formula  symmetry  functional  result
Be-Rh-Pt-Sn compound BeRhPtSn  P4/nmm, tetragonal  ML-DFT-PBEsol  modulus of elasticity in tension 147 GPa
Ca-Pd-Ir compound CaPd₃Ir₃  Pmmn, orthorhombic  ML-DFT (r2SCAN)  R at λ = 650 nm 68.0 %